formula, symmetry, case, method, remark, acceptor ionization energy (-1/0) [eV]
ordered In1.5Ga0.5O3, "R-3, #148", substitutional C impurity at the O site (C_O), ML-HSE, further charges may be stable, 2.78
Na2S, "Fm-3m, #225", substitutional N impurity at the S site (N_S), ML-r²SCAN with HSE06 band edges, further charges may be stable, 2.76
MoSe2, R3m, N on Mo's site, ML-r²SCAN+rVV10 with HSE06 band edges, further charges may be stable, 0.66
zircon-type HoAsO4, -, substitutional Ge impurity at the As site (Ge_As), ML-r²SCAN with HSE06 band edges, further charges may be stable; 4f levels left out, 1.73